ML-r2SCAN on a learned potential's paths predicts that Sb migration by the vacancy mechanism in Rb2KSbS4 (I-42m) (charge: 2, path: the easiest) has an E_mig of 1.1 eV.
ML-HSE06 on a learned potential's paths predicts that migration of the oxygen vacancy in TlGaO3 (P6_3/mmc) (ion charge: -2, path: the easiest) has an E_mig of 0.9 eV.
ML-HSE06 on a learned potential's paths gives calcium diffusing interstitially in Ca3PN (Pnma) (ion charge: 2, path: the easiest) an E_mig of 0.3 eV.
ML-r2SCAN+rVV10 on a learned potential's paths predicts that migration of the phosphorus vacancy in CaLaSiPS6 (R3) (ion charge: 1, path: the easiest) has an E_mig of 1.1 eV.
ML-r2SCAN on a learned potential's paths predicts that N migration by the vacancy mechanism in Hf4N3 (R-3m) (path: the easiest) has an E_mig of 3.2 eV.
ML-r2SCAN on a learned potential's paths gives migration of the oxygen vacancy in Y2ScO2 (I4/mmm) (path: the easiest) an E_mig of 1.9 eV.
ML-r2SCAN on a learned potential's paths gives nitrogen diffusing interstitially in Sc4HfN5 (I4/mmm) (path: the easiest) an E_mig of 1.3 eV.
ML-r2SCAN on a learned potential's paths predicts that migration of the chlorine vacancy in C3H4Cl2N4O4 (Cc) (ion charge: 3, path: the easiest) has an E_mig of 0.8 eV.
ML-r2SCAN on a learned potential's paths gives migration of the europium vacancy in Eu2SnS4 (P2_1/m) (ion charge: 2, path: the easiest) an E_mig of 1.2 eV.
ML-HSE06 on a learned potential's paths gives N migration by the vacancy mechanism in ThN2 (C2/c) (charge: -3, path: the easiest) an E_mig of 1.1 eV.
ML-r2SCAN+U on a learned potential's paths predicts that migration of the silver vacancy in AgMgPaO4 (Imma) (ion charge: 1, path: the easiest) has an E_mig of 0.5 eV.
ML-r2SCAN on a learned potential's paths predicts that Fe migration by the vacancy mechanism in Fe11Si5 (Pm-3m) (path: the easiest) has an E_mig of 0.8 eV.